Machine-learning estimates, not calculations

We ran ML-predicted r²SCAN+rVV10 on the orthorhombic Cu₂GeTe₃ (010)/CsCl-type HoRh (110) interface and found that its interfacial work of separation is 1.81 J m-2.
When the cubic Fe (100)/fcc Cu (110) interface is calculated with ML-predicted r²SCAN+rVV10, the interfacial work of separation is 3.3 J m-2.
We ran ML-predicted r²SCAN+rVV10 on the L-Mg₂NF (100)/rhombohedral RbSmO₂ (101̄4) interface and found that its interfacial work of separation is 0.95 J m-2.
When the rutile-type IrO₂ (100)/orthorhombic BeSiN₂ (010) interface is calculated with ML-predicted r²SCAN+rVV10 (remark: this method failed a lab check: work of separation), the interfacial work of separation is 2.05 J m-2.
When the cubic TmMg (110)/trigonal TiSe₂ (0001) interface is calculated with ML-predicted r²SCAN+rVV10, the interfacial work of separation is 2.18 J m-2.
When the marcasite-type NiSb₂ (010)/orthorhombic Sb₂S₃ (101) interface is calculated with ML-predicted r²SCAN+rVV10 (remark: this method failed a lab check: work of separation), the interfacial work of separation is 0.51 J m-2.
We ran ML-predicted r²SCAN+rVV10 on Cmcm Pd3Te2(010) on Pnma Co2Si(100) and found that its interfacial work of separation is 3 J m-2.
We ran ML-predicted r²SCAN+rVV10 on P4/mmm FePt(101) on R-3m RbHoSe2(10-14) (remark: this method failed a lab check: work of separation) and found that its interfacial work of separation is 1.31 J m-2.
When the hexagonal TiB₂ (0001)/pyrite CuS₂ (110) interface is calculated with ML-predicted r²SCAN+rVV10, the interfacial work of separation is 5.19 J m-2.
We ran ML-predicted r²SCAN+rVV10 on Cmcm YGe(001) on Pm-3m YMg(110) and found that its interfacial work of separation is 1.95 J m-2.
We ran ML-predicted r²SCAN+rVV10 on the hexagonal Ti₂GaC (0001)/cubic Ti₂C (111) interface and found that its interfacial work of separation is 5.4 J m-2.
We ran ML-predicted r²SCAN+rVV10 on I4/mcm Ni2B(101) on I4/mmm WSi2(110) and found that its interfacial work of separation is 4.19 J m-2.